Estimates from a network trained on simulations for known or invented materials (not first-principles results):

Calculations on crystalline W$_{3}$VN$_{4}$ in contact with a-Al$_{2}$O$_{3}$ with ML-DFT (r2SCAN) (remark: a learned potential made the glass) yield a work of separation with slabs frozen at the interface geometry of 1.2 J m-2.
With ML-DFT (r2SCAN), we obtain for Zr3Cu4Si2 on SiGe(001) a γ$_{int}$ of 0.6 J m-2.
Calculations on TlNb$_{2}$O$_{6}$ (Pbcn, orthorhombic) with ML-DFT (r2SCAN) yield a G of 40 GPa.
With ML-DFT (r2SCAN), we obtain for the (110) surface of InSb (F-43m) an adsorption energy of H$_{2}$O calculated with the r²SCAN functional of -0.5 eV.
With ML-DFT (r2SCAN), we obtain for FrZnF$_{3}$ (Pm$\bar{3}$m, cubic) (temperature: 300) a mean κ$_{lat}$ at 300 K with no phonon–isotope scattering (r2SCAN phonon BTE) of 2.7 W/(m K).
With ML-r2SCAN+rVV10 with HSE06 band edges, we obtain for the CoAl(110)–La$_{2}$O$_{3}$(0001) interface an n-type SBH of 2.1 eV.
Calculations on Ge(110) covered by HfSi$_{2}$ with ML-r2SCAN with HSE06 band edges (remark: this method failed a lab check) yield an n-type SBH of 0.5 eV.
With an ML model of a dielectric-dependent hybrid + spin-orbit coupling, we obtain for the interface of SrZr$_{0.25}$Ge$_{0.75}$O$_{3}$ with SrHf$_{0.25}$Sn$_{0.75}$O$_{3}$ (substrate: SrTiO$_{3}$(001)) (remark: this method failed a lab check) a valence band offset of SrZr$_{0.25}$Ge$_{0.75}$O$_{3}$ with respect to SrHf$_{0.25}$Sn$_{0.75}$O$_{3}$ of 0.6 eV.
With ML-r2SCAN with hybrid band edges, we obtain for a Si channel with an a-NbTaO$_{5}$ dielectric (remark: a learned potential made the glass; this method failed a lab check) a conduction-band offset ΔE$_{c}$ (NbTaO$_{5}$ minus Si) of 0.3 eV.
With ML-DFT (r2SCAN), we obtain for the (11-22) surface of PtRe2O6 (P-31m) a work function of 5.3 eV.
Calculations on C$_{4}$H$_{14}$F$_{4}$S$_{2}$O$_{2}$V (P$\bar{1}$, triclinic) with ML-r2SCAN+rVV10 yield a formation energy from the elements of -0.9 eV per atom.
Calculations on Rb4Zn5As4O4F26 (P21/c) with ML-r2SCAN+rVV10 (remark: without LO-TO splitting) yield a top zone-centre optical mode of 861 cm^-1.
With ML-r2SCAN+U, we obtain for a neutral oxygen vacancy (VO) in K$_{7}$Mo$_{3}$O$_{13}$ (Cmc2$_{1}$, orthorhombic) (O-rich growth conditions) an E$_{f}$ of 0.2 eV.
Calculations on K$_{2}$BaCu$_{2}$O$_{3}$ (I4, tetragonal) with ML-r2SCAN+U yield a hole effective mass of 10 m0.
With ML-r2SCAN+U, we obtain for Fe$_{2}$MoO$_{6}$ (P2$_{1}$/c, monoclinic) a hole effective mass of 4 m0.
Calculations on the (100) surface of Ba3La6Hf3Be3Bi2O24 (P21/c) with ML-DFT (r2SCAN) yield a surface energy σ of 0.9 J m-2.
With ML-r2SCAN+rVV10, we obtain for bilayer LuBr(OH)2 (group 62) (remark: this method failed a lab check) a work of separation of 0.75 J m-2.
Calculations on amorphous Mg-La-O (cation ratio Mg:La = 86:14) with ML-r2SCAN+rVV10 (remark: a learned potential made the glass) yield an E$_{form}$ of -3.0 eV per atom.
Calculations on the (0001) surface of Sc2Te6Mo6Se9 (R-3m) with ML-r2SCAN+rVV10 yield a surface energy σ of 0.2 J m-2.
Calculations on amorphous silicon boron tellurium oxide (Si$_{0.64}$B$_{0.27}$Te$_{0.09}$O$_{1.865}$) with ML-r2SCAN with HSE06's shift (remark: a learned potential made the glass; this method failed a lab check) yield an estimated E$_{g}$ (Tauc) of 5.3 eV.
Calculations on amorphous Te-Se-Sb-Ga (22 at.% Se, 11 at.% Sb and 3 at.% Ga, balance Te) with ML-r2SCAN+D3 (remark: a learned potential made the glass) yield an E$_{form}$ of 0.0 eV per atom.
With ML-r2SCAN with HSE06 band edges, we obtain for nitrogen at the sulfur position (NS) in Cu$_{2}$CdGeS$_{4}$ (Pmn2$_{1}$, orthorhombic) (remark: further charges may be stable) an ε(-1/0) − E$_{v}$ of 0.5 eV.
Calculations on Ba$_{4}$V$_{2}$O$_{9}$ (P$\bar{3}$c1, trigonal) with ML-DFT (r2SCAN) (remark: without LO-TO splitting) yield a top zone-centre optical mode of 753 cm^-1.
With ML-DFT (r2SCAN), we obtain for a (11$\bar{2}$2)-oriented surface of Na$_{8}$Be$_{8}$PN$_{7}$ (P3m1, trigonal) an E$_{vac}$ − E$_{VBM}$ of 2.2 eV.